## Sc$_2$Mn$_3$Si$_4$ (space group Pnma)
ML-r2SCAN meta-GGA results
energy of the lowest non-ferromagnetic order relative to the ferromagnetic state: -34 meV per magnetic atom

## MgK$_2$O$_2$F$_6$ (space group P1)
ML-r²SCAN+U and HSE06 results
clamped-ion polarisability: 11.1 Å³ per formula unit